Predictions of a model fitted to DFT for real and hypothetical materials.

With ML-r²SCAN+rVV10, we obtain for non-crystalline silicon aluminum boron oxynitride (Al/(Si+Al+B) = 0.24, B/(Si+Al+B) = 0.16, N/(N+O) = 0.38) (remark: a learned potential made the glass) an energy of formation from the elements of -2.2 eV/atom.
With ML-r²SCAN+rVV10, we obtain for amorphous N49Si51 at 2.884 g/cm³ (remark: a learned potential made the glass) an energy of formation from the elements of -0.8 eV/atom.
Calculations on amorphous (Bi2O3)0.205(ZrO2)0.337(PbO)0.265(TiO2)0.193 with ML-r²SCAN+rVV10 (remark: a learned potential made the glass) yield an energy of formation from the elements of -2.4 eV/atom.
Calculations on amorphous Sn45B43Mg12 oxide with ML-r²SCAN+rVV10 (remark: a learned potential made the glass) yield an energy of formation from the elements of -2.2 eV/atom.